Approximate values from a learned model for real and hypothetical materials.

Calculations on Ba5Mg4Li4 (Cc, No. 9) with ML-DFT (r2SCAN) yield an absorption cross section per unit volume of a small sphere in water from 700 to 1350 nm of 6.06 μm²/μm³.

Calculations on AgZnSiSe4 (Imma, No. 74) with ML-DFT (r2SCAN) yield a resistivity–mean free path product (ρλ) of 37.0 ×10⁻¹⁶ Ω m².

Calculations on amorphous germanium silicon boron oxide (Si/(Ge+Si+B) = 0.46, B/(Ge+Si+B) = 0.08) with ML-r²SCAN with HSE06's shift (remark: a learned potential made the glass; this method failed a lab check) yield an index of refraction at 633 nm of 1.536.

With ML-DFT (r2SCAN), we obtain for Ni14ZnGa (Amm2, No. 38) a ρ_calc of 9.2 g/cm^3.

With ML-DFT (r2SCAN), we obtain for ZnIn9Bi2 (P4/mmm) a reflectivity (450 nm) of 83.7 %.

Calculations on Ca5Ag2Bi (I4/mmm) with ML-DFT (r2SCAN) yield a single-crystal elastic constant C12 of 20 GPa.

With ML-DFT (r2SCAN), we obtain for Pd2Co (Cmcm) an ε″ (interband, 5 eV) of 5.14.

With ML-DFT (r2SCAN), we obtain for Ca7Tl8B2F28 (P1, No. 1) a r2SCAN Eg w/o SOC of 4.38 eV.